# Learned estimates of DFT results for known or invented materials (not calculations)

Calculations on CsKLiVO4 [No. 8] with ML-r2SCAN meta-GGA yield an energy of the next conduction band above the lowest one of 0.03 eV.